SrFe6Zn5 (C2/c)
functional: ML-DFT (r2SCAN)
square root of the mean-square Fermi velocity: 2.99 ×10⁵ m/s

La3Zn11InAg4 (P4/mmm)
functional: ML-DFT (r2SCAN)
square root of the mean-square Fermi velocity: 5.06 ×10⁵ m/s

Ho4IrIn (F-43m)
functional: ML-DFT (r2SCAN)
square root of the mean-square Fermi velocity: 1.88 ×10⁵ m/s

Ni2SnO5 (C2/c)
functional: ML-r2SCAN+U
square root of the mean-square Fermi velocity: 1.75 ×10⁵ m/s

SmMo4Os6Rh4 (R3m)
functional: ML-DFT (r2SCAN)
square root of the mean-square Fermi velocity: 2.93 ×10⁵ m/s

Ti5Ir3Al2 (I213)
functional: ML-DFT (r2SCAN)
square root of the mean-square Fermi velocity: 1.54 ×10⁵ m/s

Yb2RhAl3 (P63/mmc)
functional: ML-DFT (r2SCAN)
square root of the mean-square Fermi velocity: 2.06 ×10⁵ m/s

Ba2In3Au (R-3m)
functional: ML-DFT (r2SCAN)
square root of the mean-square Fermi velocity: 5.73 ×10⁵ m/s

ScMo3Si2 (Imma)
functional: ML-DFT (r2SCAN)
square root of the mean-square Fermi velocity: 3.02 ×10⁵ m/s

ZnZr2Te4 (C2/m)
functional: ML-DFT (r2SCAN)
square root of the mean-square Fermi velocity: 3.71 ×10⁵ m/s

LaCuPdGe2 (P4/nmm)
functional: ML-DFT (r2SCAN)
square root of the mean-square Fermi velocity: 6.82 ×10⁵ m/s

YCo4Ge2 (P42/mnm)
functional: ML-DFT (r2SCAN)
square root of the mean-square Fermi velocity: 2.95 ×10⁵ m/s

Sr2PdAl10 (I4/mmm)
functional: ML-DFT (r2SCAN)
square root of the mean-square Fermi velocity: 7.04 ×10⁵ m/s

Ta3Ga2Mo3Pt2C2S2 (P-6m2)
functional: ML-DFT (r2SCAN)
square root of the mean-square Fermi velocity: 4.09 ×10⁵ m/s

BaPt6Al12 (R-3m)
functional: ML-DFT (r2SCAN)
square root of the mean-square Fermi velocity: 3.88 ×10⁵ m/s

LaV8O14 (Pbam)
functional: ML-DFT (r2SCAN)
square root of the mean-square Fermi velocity: 0.85 ×10⁵ m/s

La2Be2Ni (Immm)
functional: ML-DFT (r2SCAN)
square root of the mean-square Fermi velocity: 3.66 ×10⁵ m/s

Si7SnGe16Pd16 (Cmmm)
functional: ML-DFT (r2SCAN)
square root of the mean-square Fermi velocity: 6.19 ×10⁵ m/s

Nb5Ga13 (Cmmm)
functional: ML-DFT (r2SCAN)
square root of the mean-square Fermi velocity: 4.25 ×10⁵ m/s

Mg3Sc2Zn2Cu2AgSn (I4/mmm)
functional: ML-DFT (r2SCAN)
square root of the mean-square Fermi velocity: 6.10 ×10⁵ m/s

TaCrCu6 (P4/mmm)
functional: ML-DFT (r2SCAN)
square root of the mean-square Fermi velocity: 3.62 ×10⁵ m/s

Sc2MgNi2 (P4/mbm)
functional: ML-DFT (r2SCAN)
square root of the mean-square Fermi velocity: 3.46 ×10⁵ m/s

Cu5GaGe (P4/mmm)
functional: ML-DFT (r2SCAN)
square root of the mean-square Fermi velocity: 10.0 ×10⁵ m/s

La2NiSi4Sn2 (P-6)
functional: ML-DFT (r2SCAN)
square root of the mean-square Fermi velocity: 5.43 ×10⁵ m/s

Ca2Al3Te3 (Pmmm)
functional: ML-r2SCAN+rVV10
square root of the mean-square Fermi velocity: 7.23 ×10⁵ m/s

La3Sr3InAu2 (P-62m)
functional: ML-DFT (r2SCAN)
square root of the mean-square Fermi velocity: 2.46 ×10⁵ m/s

Ir6NiRh (P-6m2)
functional: ML-DFT (r2SCAN)
square root of the mean-square Fermi velocity: 3.85 ×10⁵ m/s

Y6Bi2Te3Cu (C2/m)
functional: ML-r2SCAN+rVV10
square root of the mean-square Fermi velocity: 3.71 ×10⁵ m/s

Nb5Mo4O (P4/mmm)
functional: ML-DFT (r2SCAN)
square root of the mean-square Fermi velocity: 5.70 ×10⁵ m/s

Ta2NbAlCuGe (Pmmm)
functional: ML-DFT (r2SCAN)
square root of the mean-square Fermi velocity: 4.14 ×10⁵ m/s

V2RhB2 (P4/mbm)
functional: ML-DFT (r2SCAN)
square root of the mean-square Fermi velocity: 2.66 ×10⁵ m/s

Ca14TiNbMo7C16 (P42/mnm)
functional: ML-DFT (r2SCAN)
square root of the mean-square Fermi velocity: 2.24 ×10⁵ m/s